Neural-network predictions.

Mo and Ta on each other's sites in Ta8Mo2O [C2/m] (charge: 0) was studied in ML-r2SCAN, where its formation energy of a pair of neighbouring anti-site defects equals -0.11 eV.

Within ML-r2SCAN, Te and Sr on each other's sites in Sr2TeO4 [I41/acd] (charge: 0) is found to have a formation energy of a pair of neighbouring anti-site defects of 3.26 eV.

Within ML-r2SCAN, the Al_Ti–Ti_Al double antisite in rhombohedral Ti₂AlO [R3̄m] (charge: 0) is found to have a formation energy of a pair of neighbouring anti-site defects of 1.65 eV.

Within ML-r2SCAN, the Ge_Sr–Sr_Ge double antisite in triclinic SrCaGe₂O₆ [P1] (charge: 0) is found to have a formation energy of a pair of neighbouring anti-site defects of 4.37 eV.

Within ML-r2SCAN, Cu and Pt on each other's sites in PtCu2 [P6/mmm] (charge: 0) is found to have a formation energy of a pair of neighbouring anti-site defects of 0.35 eV.

Within ML-r2SCAN, the Al_P–P_Al double antisite in cubic Al₂₇P₂₆N [F4̄3m] (charge: 0) is found to have a formation energy of a pair of neighbouring anti-site defects of 4.21 eV.

The La_Te–Te_La double antisite in rhombohedral La₆TeO₁₂ [R3̄] (charge: 0) was studied in ML-r2SCAN, where its formation energy of a pair of neighbouring anti-site defects equals 2.52 eV.

Within ML-r2SCAN, the Mo_Fe–Fe_Mo double antisite in tetragonal Mo₃Fe [P4₂/n] (charge: 0) is found to have a formation energy of a pair of neighbouring anti-site defects of 0.51 eV.

The Si_Ta–Ta_Si double antisite in hexagonal Co₂TaSi [P6₂22] (charge: 0) was studied in ML-r2SCAN, where its formation energy of a pair of neighbouring anti-site defects equals 2.23 eV.

The Mg_Sc–Sc_Mg double antisite in hexagonal ScMgNi [P6̄2m] (charge: 0) was studied in ML-r2SCAN, where its formation energy of a pair of neighbouring anti-site defects equals 0.44 eV.

A single Cu ↔ V site swap in tetragonal CuVS₂ [I4̄2d] (charge: 0) was studied in ML-r2SCAN, where its formation energy of a pair of neighbouring anti-site defects equals 1.20 eV.

The Sr_Ge–Ge_Sr double antisite in orthorhombic Ca₆Sr₅Ge [Cmmm] (charge: 0) was studied in ML-r2SCAN, where its formation energy of a pair of neighbouring anti-site defects equals 1.39 eV.

The Tc_Ti–Ti_Tc double antisite in cubic TiTc₂Si [Fm3̄m] (charge: 0) was studied in ML-r2SCAN, where its formation energy of a pair of neighbouring anti-site defects equals 0.64 eV.

The Cd_Hg–Hg_Cd double antisite in rhombohedral Hg₁₃Cd₂ [R3̄m] (charge: 0) was studied in ML-r2SCAN, where its formation energy of a pair of neighbouring anti-site defects equals -0.04 eV.

Pt and Mn on each other's sites in Nb2MnPt3 [Cmmm] (charge: 0) was studied in ML-r2SCAN, where its formation energy of a pair of neighbouring anti-site defects equals 0.56 eV.

Within ML-r2SCAN, Cr and Sc on each other's sites in Sc2Cr3O12 [P-1] (charge: 0) is found to have a formation energy of a pair of neighbouring anti-site defects of 3.19 eV.